Rough figures, taken from calculations and perturbed at random.

Modelling Se_Ge or Se_Si at the Si0.5Ge0.5/Si(110) interface (sheet concentration of 1.19×10¹⁴ atoms/cm²) (remark: the alloy is an ordered stand-in) with approximate r²SCAN, one finds that the segregation energy relative to bulk silicon is 0.00 eV.
Property: segregation energy relative to bulk germanium; system: N in place of Ge at the interface of GaAs on Ge(001) (1.55×10¹⁴ per cm²); approximate r²SCAN value: about -0.4 eV.
The predicted impurity segregation energy (interface minus bulk In0.5Al0.5As) for substitutional Be on the Al or In site at the In0.5Al0.5As/InP(001) heterointerface (sheet concentration of 1.43×10¹⁴ atoms/cm²), using approximate r²SCAN, is 0.00 eV.
Result for substitutional Ge on the Ga or In site at the In0.5Ga0.5As/InP(001) heterointerface (sheet concentration of 1.43×10¹⁴ atoms/cm²), approximate r²SCAN level, impurity segregation energy (interface minus bulk In0.5Ga0.5As): 0.00 eV.
At the approximate r²SCAN level, the segregation energy relative to bulk germanium for H (interstitial) at the boundary between the Si0.5Ge0.5 layer and the underlying Ge(001) (sheet concentration of 1.55×10¹⁴ atoms/cm²) (remark: the alloy is an ordered stand-in) is about -0.14 eV.
Evaluating the segregation energy relative to bulk silicon for S in place of Ge or Si at the interface of Si0.5Ge0.5 on Si(111) (1.95×10¹⁴ per cm²) (remark: the alloy is an ordered stand-in) with approximate HSE gives about -0.1 eV.
Approximate HSE impurity segregation energy (interface minus bulk Si0.75Ge0.25) for Tl_Ge or Tl_Si at the Si0.75Ge0.25/Si(110) interface (sheet concentration of 1.19×10¹⁴ atoms/cm²) (remark: the alloy is an ordered stand-in): 0.1 eV.
[approximate r²SCAN] The impurity segregation energy (interface minus bulk In0.5Ga0.5P) for substitutional C on the As or P site at the In0.5Ga0.5P/GaAs(001) heterointerface (sheet concentration of 0.78×10¹⁴ atoms/cm²) is -0.19 eV.
Turning to interfacial As-site Te in the Al0.25Ga0.75As/GaAs(001) heterostructure (sheet concentration of 0.78×10¹⁴ atoms/cm²), the approximate r²SCAN impurity segregation energy (interface minus bulk GaAs) amounts to about 0.04 eV.
Q: What is the approximate HSE impurity segregation energy (interface minus bulk Si0.5Ge0.5) for As_Ge or As_Si at the Si0.5Ge0.5/Si(111) interface (sheet concentration of 1.95×10¹⁴ atoms/cm²) (remark: the alloy is an ordered stand-in)? A: -0.1 eV.
For Bi_Ge or Bi_Si at the Si0.75Ge0.25/Si(001) interface (sheet concentration of 1.69×10¹⁴ atoms/cm²) (remark: the alloy is an ordered stand-in), the impurity segregation energy (interface minus bulk Si0.75Ge0.25) at the approximate HSE level of theory is about 0.1 eV.
The approximate r²SCAN number for the impurity segregation energy (interface minus bulk GaAs) of substitutional Mn on the Al or Ga site at the Al0.25Ga0.75As/GaAs(001) heterointerface (sheet concentration of 1.56×10¹⁴ atoms/cm²) is about 0.06 eV.
The short answer is that the approximate r²SCAN impurity segregation energy (interface minus bulk GaAs) for Mg in place of Al or Ga at the interface of AlAs on GaAs(001) (0.78×10¹⁴ per cm²) is -0.02 eV.
We report the approximate HSE impurity segregation energy (interface minus bulk Si0.75Ge0.25) for Al_Ge or Al_Si at the Si0.75Ge0.25/Si(001) interface (sheet concentration of 1.69×10¹⁴ atoms/cm²) (remark: the alloy is an ordered stand-in) as 0.0 eV.
Question: For magnesium replacing germanium or silicon at the interface of Si0.5Ge0.5 grown on (001)-oriented germanium (sheet concentration of 0.78×10¹⁴ atoms/cm²) (remark: the alloy is an ordered stand-in), what is the segregation energy relative to bulk germanium in approximate r²SCAN? Answer: about 0.0 eV.
What does approximate HSE give for the impurity segregation energy (interface minus bulk Si0.5Ge0.5) of Cu (interstitial) at the boundary between the Si0.5Ge0.5 layer and the underlying Si(111) (sheet concentration of 1.95×10¹⁴ atoms/cm²) (remark: another sort of site lies lower; the alloy is an ordered stand-in)? about -0.25 eV.
The table lists the approximate HSE segregation energy relative to bulk silicon for Cl (interstitial) at the boundary between the Si0.75Ge0.25 layer and the underlying Si(110) (sheet concentration of 1.19×10¹⁴ atoms/cm²) (remark: the alloy is an ordered stand-in) as about -0.11 eV.
